Neural-network predictions for possibly hypothetical materials (not simulated directly).

We ran ML-r2SCANh on Ag$_2$BaSiS$_4$ (space group P-1, No. 2) and found that its predicted fundamental gap including spin–orbit effects is 2.29 eV.
We ran ML-r2SCAN+rVV10 on Bi(NO3)(SeO3) (space group C2/c) and found that its predicted fundamental gap including spin–orbit effects is 3.27 eV.
We ran ML-r2SCAN on LaZr2Ti2Pd3 (space group P-31m) and found that its predicted fundamental gap including spin–orbit effects is 0.00 eV.
We ran ML-r2SCAN on Ca2Ge3Sn (space group Pmm2) and found that its predicted fundamental gap including spin–orbit effects is 0.00 eV.
When Sn$_4$WPd$_3$Ca$_2$ (space group I4mm, No. 107) is calculated with ML-r2SCAN, the predicted fundamental gap including spin–orbit effects is 0.00 eV.
When CrInS (space group Pmn2$_1$, No. 31) is calculated with ML-r2SCAN, the predicted fundamental gap including spin–orbit effects is 0.00 eV.
When Ru$_2$W$_9$Ta$_3$Ti (space group I4mm, No. 107) is calculated with ML-r2SCAN, the predicted fundamental gap including spin–orbit effects is 0.00 eV.
We ran ML-r2SCAN on MgGeCr (space group Pnma, No. 62) and found that its predicted fundamental gap including spin–orbit effects is 0.00 eV.
When Cu$_3$Mg$_2$Sr$_3$F$_{16}$ (space group C2/m, No. 12) is calculated with ML-r2SCAN, the predicted fundamental gap including spin–orbit effects is 1.72 eV.
When ScZrYLaSe2 (space group No. 1) is calculated with ML-r2SCAN+rVV10, the predicted fundamental gap including spin–orbit effects is 0.00 eV.
We ran ML-HSE06 on Zn$_2$Ti$_3$SiB$_4$O$_{16}$ (space group Pmmn, No. 59) and found that its predicted fundamental gap including spin–orbit effects is 4.25 eV.
When Zn6Fe2GeBi2O5 (space group Cm) is calculated with ML-r2SCAN, the predicted fundamental gap including spin–orbit effects is 0.01 eV.